LaYAgGe4Rh3 (P3m1) was studied in ML-r²SCAN, where its lowest plasma frequency ωp equals 2.70 eV.

Within ML-r²SCAN, Y2Se (Pmma) is found to have a lowest plasma frequency ωp of 1.32 eV.

Within ML-r²SCAN, YbPaSn4Ge6 (P42/mmc) is found to have a lowest plasma frequency ωp of 2.45 eV.

Within ML-r²SCAN, Mn2PtSb (P4/mmm) is found to have a lowest plasma frequency ωp of 3.15 eV.

BaHfPd2 (P4/mmm) was studied in ML-r²SCAN, where its lowest plasma frequency ωp equals 3.19 eV.

Within ML-r²SCAN, MnCr2P2 (P-1) is found to have a lowest plasma frequency ωp of 1.03 eV.

Within ML-r²SCAN, Yb10AlGa8Pt6 (I4/mmm) is found to have a lowest plasma frequency ωp of 1.65 eV.

Sc2OsGa (P4/mmm) was studied in ML-r²SCAN, where its lowest plasma frequency ωp equals 4.39 eV.